Estimated by a model fitted to DFT

bixbyite Sc$_2$O$_3$, interstitial Sn (Sn$_\text{i}$) diffusion, charge state +4 by ML-estimated HSE06 → migration barrier 2.21 eV